Machine-learning estimates, not calculations

- θ-Al2O3 (space group C2/m), Na on Al's site next to Ti on Al's site: ML-predicted HSE06 (remark: shallow levels aren't counted) transition level ε(+1/0) measured down from the CBM 5.81 eV
- zinc-blende GaAs (space group F-43m), Hf on Ga's site next to Si on Ga's site: ML-estimated HSE06 (remark: shallow levels aren't counted) transition level ε(+1/0) measured down from the CBM 0.02 eV
- hexagonal lanthanum oxide (space group P-3m1), indium dopant on a lanthanum site adjacent to an arsenic dopant on a lanthanum site (In<sub>La</sub>–As<sub>La</sub>): ML-estimated HSE06 (remark: shallow levels aren't counted) transition level ε(0/-2) measured down from the CBM 1.52 eV
- rhombohedral yttrium oxyfluoride (space group R-3m), vacancy-mediated antimony diffusion on the yttrium sublattice, 3- charge state: ML-predicted HSE06 migration barrier 3.06 eV
- wurtzite gallium nitride, oxygen interstitial defect adjacent to a strontium dopant on a gallium site (O<sub>i</sub>–Sr<sub>Ga</sub>): ML-estimated HSE06 (remark: shallow levels aren't counted) transition level ε(0/-1) measured from the VBM 1.15 eV
- wurtzite zinc oxide (space group P6<sub>3</sub>mc), oxygen vacancy defect adjacent to a niobium dopant on a zinc site (Vac<sub>O</sub>–Nb<sub>Zn</sub>): ML-predicted HSE06 binding energy E<sub>b</sub> ((Nb<sub>Zn</sub>–Vac<sub>O</sub>)<sup>+1</sup> from Nb<sub>Zn</sub><sup>+1</sup> + Vac<sub>O</sub><sup>0</sup>, energy released on pairing) 0.16 eV
- monoclinic ZrO2 (space group P21/c), In on Zr's site next to Ti on Zr's site: surrogate HSE06 binding energy E<sub>b</sub> ((In<sub>Zr</sub>–Ti<sub>Zr</sub>)<sup>-2</sup> from In<sub>Zr</sub><sup>-1</sup> + Ti<sub>Zr</sub><sup>-1</sup>, energy released on pairing) -0.13 eV
- 4H-SiC (space group P63mc), Bi on Si's site next to a vacancy of C: ML-estimated HSE06 (remark: shallow levels aren't counted) transition level ε(+1/0) measured from the VBM 1.72 eV
- h-boron nitride, phosphorus dopant on a nitrogen site adjacent to a beryllium dopant on a boron site (P<sub>N</sub>–Be<sub>B</sub>): ML-HSE06 (remark: shallow levels aren't counted) transition level ε(0/-1) measured from the VBM 2.49 eV
- calcium fluoride (space group Fm-3m), nickel interstitial defect adjacent to a niobium dopant on a calcium site (Ni<sub>i</sub>–Nb<sub>Ca</sub>): estimated HSE06 (remark: shallow levels aren't counted) transition level ε(-2/-3) measured from the VBM 9.32 eV
- c-indium oxide, carbon interstitial defect adjacent to a germanium dopant on an indium site (C<sub>i</sub>–Ge<sub>In</sub>): ML-HSE06 binding energy E<sub>b</sub> ((Ge<sub>In</sub>–C<sub>i</sub>)<sup>+1</sup> from Ge<sub>In</sub><sup>+1</sup> + C<sub>i</sub><sup>0</sup>, energy released on pairing) 0.96 eV
- zinc-blende ZnSe (space group F-43m), interstitial K next to interstitial K: surrogate HSE06 binding energy E<sub>b</sub> (neutral pair from neutral constituents, energy released on pairing) -0.3 eV
- bixbyite yttrium oxide (space group Ia-3), boron interstitial migration, 3+ charge state: surrogate HSE06 migration barrier 2.07 eV
- diamond (carbon), substitutional titanium impurity adjacent to a substitutional boron impurity (Ti<sub>C</sub>–B<sub>C</sub>): ML-estimated HSE06 (remark: shallow levels aren't counted) transition level ε(0/-1) measured from the VBM 2.9 eV
- zircon-type hafnium silicate, hydrogen interstitial defect adjacent to a germanium dopant on a hafnium site (H<sub>i</sub>–Ge<sub>Hf</sub>): surrogate HSE06 (remark: shallow levels aren't counted) transition level ε(-1/-3) measured from the VBM 5.85 eV
- ordered crystalline IGZO (space group P2/m), tellurium interstitial migration, 2+ charge state: surrogate r²SCAN migration barrier 1.13 eV